- ScP2S8 (P-4n2): ML-r²SCAN+rVV10 predicted derivative of the smallest direct gap with respect to ln V 1.1 eV
- PC6NF8 (Cc): ML-r²SCAN+rVV10 predicted derivative of the smallest direct gap with respect to ln V 0.3 eV
- Ba2CaWO6 (I4/m): ML-r2SCAN predicted derivative of the smallest direct gap with respect to ln V -2.0 eV
- K6MnTe4 (P63mc): ML-r²SCAN+rVV10 predicted derivative of the smallest direct gap with respect to ln V -0.5 eV
- Y5NaSe8 (I-4): ML-r²SCAN+rVV10 predicted derivative of the smallest direct gap with respect to ln V 1.6 eV
- YSbCu2O2Se2 (P6322): ML-r2SCAN predicted derivative of the smallest direct gap with respect to ln V -3.0 eV
- Ca2AlTaO6 (I4/mmm): ML-r²SCAN+U predicted derivative of the smallest direct gap with respect to ln V -1.8 eV
- CH7LiN9 (C2/c): ML-r²SCAN+rVV10 predicted derivative of the smallest direct gap with respect to ln V 0.9 eV
- BaGeV2O8 (C2/c): ML-r2SCAN predicted derivative of the smallest direct gap with respect to ln V -1.3 eV
- Li2AgP (F-43m): ML-r2SCAN predicted derivative of the smallest direct gap with respect to ln V -4.5 eV
- GdSn2O4 (C2/c): ML-r2SCAN predicted derivative of the smallest direct gap with respect to ln V 1.7 eV
- NaHfNiSeS2 (Cmcm): ML-r2SCAN predicted derivative of the smallest direct gap with respect to ln V 0.5 eV